Machine-learning estimates, not calculations

crystal & theory & remark & work of separation [J/m2] \\
\hline
titanium(0001)/rutile-structured titanium dioxide (101) & ML-predicted r²SCAN+rVV10 & this method failed a lab check: a work of adhesion's change between two substrates & 3.54 \\
Pm-3n V3Sb(100) on I4/mmm TiGa3(001) & ML-predicted r²SCAN+rVV10 & - & 3.18 \\
niobium nitride (10-10) (P-6m2) on a LaMg$_3$(100) (Fm-3m) substrate & ML-predicted r²SCAN+rVV10 & - & 2.44 \\
actinium(110) (Fm-3m) on a Ti$_8$Se$_3$(001) (C2/m) substrate & ML-predicted r²SCAN+rVV10 & - & 1.92 \\
iridium oxide (100) (P4$_2$/mnm) on a SrSi$_6$N$_8$(100) (Imm2) substrate & ML-predicted r²SCAN+rVV10 & this method failed a lab check: work of separation & 2.86 \\
Pm-3m CsPbF3(100) on R-3c Ga2O3(10-11) & ML-predicted r²SCAN+rVV10 & - & 1.21 \\
Ti$_2$GaC(10-10) (P6$_3$/mmc) on a HgCdTe$_2$(112) (P-4m2) [zincblende (110)] substrate & ML-predicted r²SCAN+rVV10 & this method failed a lab check: work of separation & 1.14 \\
niobium gallium carbide (0001) (P6$_3$/mmc) on a silicon nitride (10-10) (P31c) substrate & ML-predicted r²SCAN+rVV10 & this method failed a lab check: work of separation & 3.57 \\
La(111) on Sc-ended ScB2(0001) (aluminium diboride structure) & ML-predicted r²SCAN+rVV10 & this method has passed no lab check, and failed one on pairs that react & 2.07 \\
thorium disulfide (100) (Pnma) on an InGaAs$_2$(100) (P-4m2) [zincblende (110)] substrate & ML-predicted r²SCAN+rVV10 & - & 0.49 \\
scandium monoselenide (100) (Fm-3m) on a Nb$_3$Te(100) (Pm-3n) substrate & ML-predicted r²SCAN+rVV10 & - & 1.94 \\
niobium(110) (Im-3m) on a BaCu$_4$S$_3$(021) (Cmcm) substrate & ML-predicted r²SCAN+rVV10 & this method failed a lab check: work of separation & 2.73 \\
aluminum nitride (11-20) (P6$_3$mc) on a silicon carbide (110) (F-43m) substrate & ML-predicted r²SCAN+rVV10 & - & 2.96 \\
Nb$_5$Se$_4$(110) (I4/m) on a bismuth silicon oxide (110) (I23) substrate & ML-predicted r²SCAN+rVV10 & this method failed a lab check: work of separation & 1.03 \\
I4/mmm TaNi2(112) on Pnma GeS(100) & ML-predicted r²SCAN+rVV10 & this method failed a lab check: work of separation & 2.16 \\
TiRe(111) (Pm-3m) on a Ta$_5$N$_6$(0001) (P6$_3$/mcm) substrate & ML-predicted r²SCAN+rVV10 & - & 4.19 \\